Machine-learning estimates, not calculations

According to ML-predicted r2SCAN+rVV10, P-6m2 MoC(10-10) on Pnma SrCaGe(100) (remark: this method failed a lab check: work of separation) has a work of separation of 1.43 J/m².